Estimates for ideal, clean interfaces

According to surrogate r2SCAN+rVV10, the RbAlF4(001)/AgTaF6(001) interface has a W_sep of 0.61 J/m2.
According to surrogate r2SCAN+rVV10, Cu(111)/SrO(001) (rock salt type) (remark: this method failed a lab check: a work of adhesion's change between two substrates) has a W_sep of 0.9 J/m2.
According to surrogate r2SCAN+rVV10, the Sb2Te(0001)/Cu2GeTe3(101) interface has a W_sep of 0.53 J/m2.
At the surrogate r2SCAN+rVV10 level, Co(0001)/Sr-ended SrMoO3(001) (cubic perovskite type) (remark: this method has passed no lab check, and failed one on pairs that react) shows a W_sep of 1.45 J/m2.
According to surrogate r2SCAN+rVV10, the CdBr2(0001) [4H polytype]/CaMg2N2(10-11) interface has a W_sep of 0.31 J/m2.
At the surrogate r2SCAN+rVV10 level, the Ag(100)/Sc2S3(001) interface (remark: this method failed a lab check: work of separation) shows a W_sep of 0.91 J/m2.
At the surrogate r2SCAN+rVV10 level, I4/mmm Ba2HfS4(001) on Fm-3m LuN(100) shows a W_sep of 0.6 J/m2.
At the surrogate r2SCAN+rVV10 level, the AgLaOS(102)/Ge(100) interface shows a W_sep of 1.31 J/m2.
At the surrogate r2SCAN+rVV10 level, the TiAl(110)/Sc5Si3(10-10) interface shows a W_sep of 2.75 J/m2.
According to surrogate r2SCAN+rVV10, R-3m AgScO2(11-20) on Pnnm FeAs2(010) has a W_sep of 0.69 J/m2.
At the surrogate r2SCAN+rVV10 level, the ThGe(100)/Pt(111) interface shows a W_sep of 3.9 J/m2.
At the surrogate r2SCAN+rVV10 level, the WSi2(110)/NaF(100) interface (remark: this method failed a lab check: work of separation) shows a W_sep of 0.56 J/m2.
According to surrogate r2SCAN+rVV10, the β-W(110)/PbCl2(101) interface (remark: this method failed a lab check: work of separation) has a W_sep of 1.58 J/m2.
At the surrogate r2SCAN+rVV10 level, the Nb3Sn(100)/AlP(100) interface (remark: this method failed a lab check: work of separation) shows a W_sep of 3.2 J/m2.
According to surrogate r2SCAN+rVV10, P63/mcm Zr5Si3(0001) on P4/mmm CoPt(101) has a W_sep of 3.83 J/m2.
According to surrogate r2SCAN+rVV10, the ErSb(100)/PtS2(0001) interface (remark: this method failed a lab check: work of separation) has a W_sep of 0.68 J/m2.
According to surrogate r2SCAN+rVV10, the Co2AlSi2(0001)/Tl2PtCl6(111) interface (remark: this method failed a lab check: work of separation) has a W_sep of 0.47 J/m2.
At the surrogate r2SCAN+rVV10 level, the NdMg2(100)/RbSmS2(10-14) interface (remark: this method failed a lab check: work of separation) shows a W_sep of 1.17 J/m2.
According to surrogate r2SCAN+rVV10, the ThGe(100)/tetragonal GeO2(100) interface (remark: this method failed a lab check: work of separation) has a W_sep of 1.97 J/m2.
According to surrogate r2SCAN+rVV10, Pnma TiSi(001) on Fm-3m YH2(111) has a W_sep of 2.31 J/m2.
According to surrogate r2SCAN+rVV10, the TiAl3(001)/Rb2HgO2(001) interface (remark: this method failed a lab check: work of separation) has a W_sep of 0.46 J/m2.
At the surrogate r2SCAN+rVV10 level, the Nb3Se4(10-10)/NdN(100) interface (remark: this method failed a lab check: work of separation) shows a W_sep of 1.18 J/m2.
At the surrogate r2SCAN+rVV10 level, the HfTe3(001)/MnPt(001) interface shows a W_sep of 1.96 J/m2.
At the surrogate r2SCAN+rVV10 level, the LaSeF(10-12)/SrAgP(10-12) interface shows a W_sep of 1.42 J/m2.